Estimates, from a fitted model

# ML-estimated energy gap [eV]; ML-estimated volume modulus [gigapascals]; ML-estimated dielectric constant; ML-estimated thermal conductivity [W/(cm K)]
C1 Li2 Mo1 O8 Zn2: 3.83 64 8.6 0.017
O7 P3: 7.78 36.6 5.0 0.053
Cd2GaBiSe5: 1.68 38.6 19.8 0.0060
Rh0.97Ir0.03Br3: 1.46 23.8 6.4 0.016
Ag1 Ce2 K1 Se4: 1.63 41.5 12.9 0.010
W0.6Ta1.4V2O9: 1.74 147 34.1 0.025
K0.92Au0.08S3: 2.10 14.9 7.8 0.011
In1.3Ga0.7HgSe4: 1.65 35.7 12.9 0.010